According to ML-r²SCAN+rVV10 with HSE06 band edges, a HfSe2(0001)/tetragonal BaTiO3(110) stack has a valence band step from BaTiO3 to HfSe2 of 1.02 eV.
At the ML-r²SCAN+rVV10 with HSE06 band edges level, a CaSb2O6(11-20)/Ag2MoO4(110) stack shows a valence band step from Ag2MoO4 to CaSb2O6 of -1.85 eV.
According to ML-r²SCAN+rVV10 with HSE06 band edges, a TiO2(112) [I41/amd]/LuN(100) stack has a valence band step from LuN to TiO2 of -3.29 eV.
According to ML-r²SCAN+rVV10 with HSE06 band edges, a KF(100)/SrO2(001) stack has a valence band step from SrO2 to KF of -2.59 eV.
At the ML-r²SCAN+rVV10 with HSE06 band edges level, an InGaO3(11-20)/ScAlN2(010) [wurtzite (10-10)] stack shows a valence band step from ScAlN2 to InGaO3 of -1.57 eV.
At the ML-r²SCAN+rVV10 with HSE06 band edges level, Fd-3m La2Zr2O7(110) on P63mc ZnO(11-20), fit 2 shows a valence band step from ZnO to La2Zr2O7 of -0.28 eV.
According to ML-r²SCAN+rVV10 with HSE06 band edges, Pnnm InS(100) on P21/m PbTi3O7(001) has a valence band step from PbTi3O7 to InS of 0.16 eV.
According to ML-r²SCAN+rVV10 with HSE06 band edges, a LaOF(101)/cubic ZnS(100) stack, lattice match 2 has a valence band step from ZnS to LaOF of -1.59 eV.
At the ML-r²SCAN+rVV10 with HSE06 band edges level, Fm-3m KI(110) on P-4m2 InGaSb2(100) [zincblende (110)] shows a valence band step from InGaSb2 to KI of -2.67 eV.
According to ML-r²SCAN+rVV10 with HSE06 band edges, a CsAu(110)/GeS(001) stack has a valence band step from GeS to CsAu of 0.28 eV.
According to ML-r²SCAN+rVV10 with HSE06 band edges, a 4H SiC(11-20)/SnWO4(010) stack has a valence band step from SnWO4 to SiC of -0.04 eV.
According to ML-r²SCAN+rVV10 with HSE06 band edges, a trigonal Si3N4(10-10)/IrAs3(100) stack has a valence band step from IrAs3 to Si3N4 of -2.35 eV.
At the ML-r²SCAN+rVV10 with HSE06 band edges level, a rhombohedral InSe(0001)/LiAlGe(110) stack, lattice match 2 shows a valence band step from LiAlGe to InSe of -1.21 eV.
According to ML-r²SCAN+rVV10 with HSE06 band edges, an InAs(110)/Mg2Sn(111) stack has a valence band step from Mg2Sn to InAs of -0.78 eV.
At the ML-r²SCAN+rVV10 with HSE06 band edges level, a CaGeN2(100)/Te2SO7(110) stack, lattice match 3 shows a valence band step from Te2SO7 to CaGeN2 of 1.23 eV.
According to ML-r²SCAN+rVV10 with HSE06 band edges, Pnma GdScO3(001) on I4/m Ga2Te5(101) (remark: 4f levels left out) has a valence band step from Ga2Te5 to GdScO3 of -2.06 eV.